## orthorhombic Hf<sub>3</sub>Al<sub>2</sub>Zn<sub>4</sub>Pd<sub>7</sub>(001) slab (No. 72)
ML-r2SCAN results
work function: 4.27 eV

## tetragonal YPt<sub>2</sub>Hf<sub>2</sub>(112) slab (No. 129)
ML-r2SCAN results
work function: 3.68 eV

## rhombohedral CaScTe<sub>2</sub>(10-11) slab (No. 166)
ML-r2SCAN+rVV10 results
work function: 2.93 eV

## orthorhombic CuSi<sub>3</sub>Ni<sub>8</sub>Ge<sub>3</sub>Pt(010) slab (No. 31)
ML-r2SCAN results
work function: 4.79 eV

## LaAlSi2 (Cmcm), (131) surface
ML-PBEsol results
work function: 3.79 eV

## Nb2TcRh (Fm-3m), (110) surface
ML-r2SCAN results
work function: 4.43 eV

## hexagonal CaTaSn<sub>3</sub>(21-30) slab (No. 194)
ML-r2SCAN results
work function: 3.98 eV

## tetragonal Ca<sub>2</sub>Ag<sub>7</sub>TiSb<sub>3</sub>(116) slab (No. 119)
ML-r2SCAN results
work function: 4.01 eV